Q: What does ML-DFT (r2SCAN) give for an amorphous SiO2/HfO2 stack with an oxide layer whose cations are 75% germanium and 25% carbon (remark: a learned potential made the glass; this method failed a lab check; the HfO2 is largely crystalline)?
A: The ΔVt is -0.19 V.

Q: What does ML-DFT (r2SCAN) give for monoclinic HgAl4As4S in #8 (temperature: 300)?
A: The average LTC at 300 K excluding isotope scattering, from r2SCAN Boltzmann transport calculations is 5 W/m-K.

Q: What does ML-r2SCAN+rVV10 give for a (0001) slab of hexagonal Mg3MnH7 in #194?
A: The surface energy is 0.7 J m⁻².

Q: What does ML-DFT (r2SCAN) give for orthorhombic iridium diselenide in #62?
A: The low-frequency dielectric constant is 20.

Task: estimate the ML-DFT (r2SCAN) result for monoclinic Zr2ScAl4Ru in #12.
Answer: compression modulus 119 GPa

Q: What does ML-DFT (r2SCAN) give for triclinic calcium hexafluorotitanate in #2?
A: The CBM effective mass is 19 m₀.

Q: What does ML-r2SCAN+rVV10 give for a (001) slab of monoclinic Ag2HgSiSe2S2 in #5?
A: The surface energy is 0.4 J m⁻².

Task: estimate the ML-hybrid DFT (HSE06) result for a (20-1) slab of monoclinic W2Se3S4 in #5 (from the bulk band edges).
Answer: valence band maximum below the vacuum level 5.5 eV